Estimates for ideal, clean interfaces

nickel monoaluminide (110) on a Zr-ended zirconium diboride (0001) substrate / estimated r2SCAN+rVV10 (remark: this method has passed no lab check, and failed one on pairs that react) / interface separation energy 4.08 J m⁻²
cesium lead chloride (100) (Pm3̄m)/lanthanum fluorosulfide (001) (P4/nmm) stack / estimated r2SCAN+rVV10 / work of separation per unit area 0.6 J m⁻²
ScAlN₂(010) (Pmc2₁) [wurtzite (10-10)]/Cu₂SiSe₃(010) (Cc) stack / estimated r2SCAN+rVV10 / work of separation per unit area 1.28 J m⁻²
tellurium trioxide (0001) (R3̄c)/SrGeTeO₆(0001) (P312) stack / estimated r2SCAN+rVV10 / work of separation per unit area 1.65 J m⁻²
osmium(0001) (P6₃/mmc)/iron platinum (101) (P4/mmm) stack / estimated r2SCAN+rVV10 / work of separation per unit area 5.2 J m⁻²
P63/mmc Co(0001) on F-43m GaSb(110) / estimated r2SCAN+rVV10 (remark: this method failed a lab check: work of separation) / work of separation per unit area 2.07 J m⁻²
zirconium(0001) on a ditungsten carbide (101) substrate / estimated r2SCAN+rVV10 (remark: this method has passed no lab check, and failed one on pairs that react) / interface separation energy 4.76 J m⁻²
thulium nitride (100) (Fm3̄m)/magnesium ditelluride (110) (Pa3̄) stack / estimated r2SCAN+rVV10 / work of separation per unit area 0.76 J m⁻²